crystal & functional & remark & VBO (film relative to the substrate) [eV] \\
\hline
F-43m BeTe(110) on Fd-3m Si(100), fit 2 & ML-r²SCAN+rVV10 with HSE06 band edges & - & -0.49 \\
orthorhombic barium titanate (010) on cubic Cu3VS4 (110) & ML-r²SCAN+rVV10 with HSE06 band edges & - & -2.12 \\
Pm-3m SrTiO3(110) on R3m GeTe(11-20) & ML-r²SCAN+rVV10 with HSE06 band edges & - & -3.13 \\
cubic cuprous oxide (110) on tetragonal lead titanate (100) & ML-r²SCAN+rVV10 with HSE06 band edges & - & 1.34 \\
R-3m Ba2PCl(0001) on P3121 BeF2(10-11) & ML-r²SCAN+rVV10 with HSE06 band edges & - & 7.04 \\
rhombohedral nickel titanate (10-11) on tetragonal barium hydride iodide (001) & ML-r²SCAN+rVV10 with HSE06 band edges & - & -1.37 \\
cubic magnesium germanide (111) on cubic lanthanum phosphide (100) & ML-r²SCAN+rVV10 with HSE06 band edges & - & 0.38 \\
tetragonal Si3Ge (112) [diamond structure (110)] on cubic hafnium oxide (111), lattice match 2 & ML-r²SCAN+rVV10 with HSE06 band edges & - & 3.72 \\
monoclinic AlWO4 (20-1) on trigonal SrZn2P2 (0001) & ML-r²SCAN+rVV10 with HSE06 band edges & - & -1.91 \\
tetragonal lithium hydroxide (001) on cubic barium zirconate (100) & ML-r²SCAN+rVV10 with HSE06 band edges & - & -1.41 \\
P3m1 CuScS2(11-20) on R-3m Cs2O(10-14) & ML-r²SCAN+rVV10 with HSE06 band edges & - & 0.16 \\
hexagonal CaAgAs (10-10) on cubic cadmium selenide (111)A & ML-r²SCAN+rVV10 with HSE06 band edges & - & 1.79 \\
trigonal lanthanum oxide (01-11) on cubic lanthanum stannate (100) & ML-r²SCAN+rVV10 with HSE06 band edges & - & 0.42 \\
rhombohedral NaInSe2 (10-11) on hexagonal boron nitride (0001) & ML-r²SCAN+rVV10 with HSE06 band edges & - & 1.16 \\
rhombohedral antimony telluride (0001) on cubic lithium oxide (111) & ML-r²SCAN+rVV10 with HSE06 band edges & - & 0.77 \\
P-3m1 ZrS2(0001) on Immm Rb2PtS2(011) & ML-r²SCAN+rVV10 with HSE06 band edges & - & -0.89 \\
cubic gadolinium oxide (110) on monoclinic tantalum oxynitride (100) & ML-r²SCAN+rVV10 with HSE06 band edges & 4f levels left out & -0.13 \\
I4/mcm SrS2(112) on P3221 SiO2(01-11) & ML-r²SCAN+rVV10 with HSE06 band edges & - & 4.36 \\
P63mc PbI2(0001) [4H polytype] on R3m InGaZnO4(11-20) & ML-r²SCAN+rVV10 with HSE06 band edges & - & 0.14 \\
tetragonal barium calcium tungstate (112) on cubic cadmium selenide (110) & ML-r²SCAN+rVV10 with HSE06 band edges & - & -1.89 \\
cubic gallium nitride (111)A on cubic aluminum antimonide (110) & ML-r²SCAN+rVV10 with HSE06 band edges & - & -1.69 \\
cubic lutetium nitride (100) on hexagonal tungsten diselenide (0001) & ML-r²SCAN+rVV10 with HSE06 band edges & - & 0.81 \\
Cmce BaSiN2(010) on P31c Si3N4(10-10) & ML-r²SCAN+rVV10 with HSE06 band edges & - & 1.30 \\
P42/mnm CoF2(100) on I-4 Cu2ZnSnS4(100), fit 2 & ML-r²SCAN+rVV10 with HSE06 band edges & - & -1.74 \\